According to ML-r2SCAN+D3, amorphous Ga₁₀Si₁₂Te₁₃S₆₅ (at.%) (remark: a learned potential made the glass) has an E_form of -0.34 eV atom⁻¹.
At the ML-DFT (r2SCAN) level, amorphous Te₀.₅₇Y₀.₃₇Al₀.₀₆O₁.₀₉N₀.₄₇ (remark: a learned potential made the glass) shows an E_form of -1.83 eV atom⁻¹.
At the ML-DFT (r2SCAN) level, amorphous Ti₀.₆Si₀.₄O₁.₀₈N₀.₆₁ (remark: a learned potential made the glass) shows an E_form of -2.20 eV atom⁻¹.
According to ML-r2SCAN+D3, amorphous Ga₁₃Te₈₇ (at.%) (remark: a learned potential made the glass) has an E_form of 0.00 eV atom⁻¹.
At the ML-DFT (r2SCAN) level, amorphous SiO₂–Sc₂O₃–Y₂O₃–SrO (72.6 mol% SiO₂, 13.1 mol% Sc₂O₃, 6 mol% Y₂O₃, 8.3 mol% SrO) (remark: a learned potential made the glass) shows an E_form of -3.20 eV atom⁻¹.
According to ML-DFT (r2SCAN), amorphous As oxynitride with 28% N (remark: a learned potential made the glass) has an E_form of -1.33 eV atom⁻¹.
According to ML-r2SCAN+D3, amorphous Ge15Ga15S70 (remark: a learned potential made the glass) has an E_form of -0.33 eV atom⁻¹.
According to ML-r2SCAN+D3, amorphous Ge₄₇Si₁₈Se₃₅ (at.%) (remark: a learned potential made the glass) has an E_form of -0.08 eV atom⁻¹.
At the ML-r2SCAN+D3 level, amorphous Si₃₆Sb₁₅Se₄₉ (at.%) (remark: a learned potential made the glass) shows an E_form of -0.21 eV atom⁻¹.
At the ML-DFT (r2SCAN) level, amorphous As75Ta25 oxynitride with 29% N (remark: a learned potential made the glass) shows an E_form of -1.67 eV atom⁻¹.
According to ML-DFT (r2SCAN), amorphous Ge₀.₆₈Sc₀.₃₂O₀.₉₄N₀.₆ (remark: a learned potential made the glass) has an E_form of -1.87 eV atom⁻¹.
According to ML-DFT (r2SCAN), amorphous Sr₀.₇₁Si₀.₂₉O₁.₁₁N₀.₁₂ (remark: a learned potential made the glass) has an E_form of -2.89 eV atom⁻¹.